Estimated by a model fitted to DFT

Formula; System; Method; Remark; E(2+/+) - E_VBM [eV]
3C-silicon carbide; Ge(Si)-Nb(C) complex; estimated HSE06; shallow levels aren't counted; 0.29